ML-DFT-r2SCAN predicts that AlGaN3Th (C2/m) has an electronic permittivity of 7.39.
ML-r²SCAN and r²SCAN+rVV10 gives BaCu2Sb2Se6 (P-1) an electronic permittivity of 11.0.
ML-DFT-r2SCAN predicts that BiCuGe2O6 (C2/c) has an electronic permittivity of 4.42.
ML-r²SCAN and r²SCAN+rVV10 gives LaLiSrTe3 (Cmcm) an electronic permittivity of 6.60.
ML-DFT-HSE06 predicts that CoGdO6Se (I-4) has an electronic permittivity of 4.29.
ML-DFT-r2SCAN predicts that Ba3Ge6Hf3N14 (R-3m) has an electronic permittivity by r2SCAN of 6.07.
ML-DFT-HSE06 predicts that ZnAsO3 (P1) has an electronic permittivity of 3.25.
ML-DFT-r2SCAN gives sodium monosulfide (Fm-3m) an electronic permittivity of 3.18.